a-KSiSbSe (atomic ratio K:Si:Sb:Se = 7:13:15:65) by ML-r2SCAN+rVV10 (remark: a learned potential made the glass) → volumetric mass density 4.26 g/cm³